# Properties predicted by machine learning for materials that may not exist (not calculations)

| compound | symmetry | method | remark | result |
|---|---|---|---|---|
| Zr-Y compound Zr$_{5}$Y$_{3}$ | P6$_{3}$/mcm | ML-r2SCAN meta-GGA | - | Debye temperature 277 K |
| Ba2Sr2AlZnAu14 | Cmmm | ML-r2SCAN meta-GGA | - | states at the Fermi level 0.327 per eV per atom |
| gadolinium ruthenium oxide (Gd$_{2}$RuO$_{5}$) | R$\bar{3}$m | ML-r2SCAN+rVV10 | - | volume 13.1 Å³/atom |
| Ni-Pd-Pt compound Ni$_{2}$PdPt$_{5}$ | Pbam | ML-r2SCAN meta-GGA | - | formation energy with spin-orbit coupling -0.07 eV/atom |
| ordered CsCd$_{0.5}$Hg$_{0.5}$Cl$_{3}$ | I4/mmm | ML-r2SCAN+rVV10 shifted to the HSE06 gap | - | direct absorption at 589 nm 0.0 per μm |
| strontium silver tin fluoride (SrAg$_{2}$SnF$_{6}$) | P2$_{1}$/c | ML-r2SCAN+U | - | Debye temperature 191 K |
| amorphous Y$_{23.2}$Sc$_{16.8}$O$_{60}$ | - | ML-r2SCAN+rVV10 | a learned potential made the glass | mean coordination of the cations 6.01 |
| Ba-Ga-Sn compound Ba$_{2}$Ga$_{3}$Sn | Fmmm | ML-r2SCAN meta-GGA | - | transverse sound speed 2.49 km/s |
| C$_{7}$H$_{6}$CuBrN$_{4}$ | C2 | ML-HSE06 hybrid DFT | - | estimated least direct gap with spin-orbit coupling 2.66 eV |
| beryllium gallium mercury telluride (BeGa$_{4}$HgTe$_{8}$) | Cc | ML-r2SCAN meta-GGA | - | vibrational free energy (600 K) -205 meV/atom |
| NaNbO3 | P63/mmc | ML-r2SCAN meta-GGA | - | r2SCAN gap without the coupling 2.17 eV |
| Zn$_{2}$Mg$_{3}$As$_{4}$P$_{2}$ | C2/c | ML-r2SCAN meta-GGA | - | mean sound speed 3.28 km/s |